Machine-learning estimates, not calculations

ML-predicted r2SCAN+rVV10 run on B2 SmRh(111) on a rhombohedral Ga₂O₃(0001) substrate (remark: this method failed a lab check: work of separation) finished: work of separation = 3.29 J/m²